Surrogate-model predictions

crystal; case; method; E_bind for Ga_C[-1] + In_C[-1] -> (Ga_C–In_C)[-2] (energy released on pairing) [eV]
4H-SiC; Ga_C-In_C pair; ML-HSE06; -0.44